Surrogate-model predictions

{"compound": "cubic LuPd(111) deposited on cubic BaNbO3(111)", "method": "estimated r2SCAN+rVV10", "work of separation [J/m²]": 2.67}
{"compound": "layered LiNbO2(0001) deposited on rhombohedral InF3(01-12)", "method": "estimated r2SCAN+rVV10", "work of separation [J/m²]": 1.09}
{"compound": "rhombohedral GaF3(10-14) deposited on cubic GaSb(110)", "method": "estimated r2SCAN+rVV10", "work of separation [J/m²]": 0.67}
{"compound": "hexagonal Ti2InN(0001) deposited on hexagonal Zr5Si3(0001)", "method": "estimated r2SCAN+rVV10", "work of separation [J/m²]": 4.26}
{"compound": "D03 Fe3Al(100) deposited on hexagonal Sc5Ge3(0001)", "method": "estimated r2SCAN+rVV10", "work of separation [J/m²]": 3.03}
{"compound": "orthorhombic NiGe(101) deposited on trigonal SnSe2(0001)", "method": "estimated r2SCAN+rVV10", "remark": "this method failed a lab check: work of separation", "work of separation [J/m²]": 1.18}
{"compound": "Pm-3m BaNbO3(100) on F-43m NbFeSb(110)", "method": "estimated r2SCAN+rVV10", "remark": "this method failed a lab check: work of separation", "work of separation [J/m²]": 2.03}
{"compound": "cubic PrB6(111) deposited on tetragonal KAgO(101)", "method": "estimated r2SCAN+rVV10", "remark": "this method failed a lab check: work of separation", "work of separation [J/m²]": 0.62}
{"compound": "Fd-3m ScNi2(110) on Fm-3m KBr(100)", "method": "estimated r2SCAN+rVV10", "remark": "this method failed a lab check: work of separation", "work of separation [J/m²]": 0.65}
{"compound": "rhombohedral Bi2Te2S(0001) deposited on monoclinic LuTaO4(010)", "method": "estimated r2SCAN+rVV10", "work of separation [J/m²]": 0.28}
{"compound": "hexagonal Tm(10-10) deposited on tetragonal Ni3P(110)", "method": "estimated r2SCAN+rVV10", "work of separation [J/m²]": 3.63}
{"compound": "tetragonal WB(112) deposited on cubic TaN(100)", "method": "estimated r2SCAN+rVV10", "work of separation [J/m²]": 3.6}
{"compound": "P6/mmm La10Si8O3(10-10) on Cmcm Al2TiO5(010)", "method": "estimated r2SCAN+rVV10", "remark": "this method failed a lab check: work of separation", "work of separation [J/m²]": 1.47}
{"compound": "CsCl-type NdCd(110) deposited on tetragonal HgCdTe2(100) [zincblende (110)]", "method": "estimated r2SCAN+rVV10", "remark": "this method failed a lab check: work of separation", "work of separation [J/m²]": 1.48}
{"compound": "P63/mmc Ti3AlC2(0001) on P63/mcm Ta5N6(0001)", "method": "estimated r2SCAN+rVV10", "work of separation [J/m²]": 2.62}
{"compound": "L12 ThRh3(100) deposited on half-Heusler TmNiSb(100)", "method": "estimated r2SCAN+rVV10", "remark": "this method failed a lab check: work of separation", "work of separation [J/m²]": 3.55}
{"compound": "monoclinic Ni3Sn4(100) deposited on fcc Ag(100)", "method": "estimated r2SCAN+rVV10", "work of separation [J/m²]": 2.03}
{"compound": "cubic NiAl(110) deposited on cubic DyH2(111)", "method": "estimated r2SCAN+rVV10", "work of separation [J/m²]": 1.92}
{"compound": "orthorhombic Si2CN4(100) deposited on cubic In2O3(100)", "method": "estimated r2SCAN+rVV10", "work of separation [J/m²]": 1.95}
{"compound": "tetragonal MnO2(100) deposited on SiC(100) (F-43m)", "method": "estimated r2SCAN+rVV10", "work of separation [J/m²]": 4.21}
{"compound": "hexagonal Ta2AlC(0001) deposited on cubic C(111)", "method": "estimated r2SCAN+rVV10", "remark": "this method failed a lab check: work of separation", "work of separation [J/m²]": 6.42}
{"compound": "tetragonal TiAl(001) deposited on monoclinic TiO(20-1)", "method": "estimated r2SCAN+rVV10", "work of separation [J/m²]": 3.19}
{"compound": "cubic Ni3Ge(100) deposited on β-PbF2(111)", "method": "estimated r2SCAN+rVV10", "remark": "this method failed a lab check: work of separation", "work of separation [J/m²]": 1.04}
{"compound": "rhombohedral Ba2PCl(10-14) deposited on chalcopyrite AgGaTe2(110)", "method": "estimated r2SCAN+rVV10", "work of separation [J/m²]": 0.78}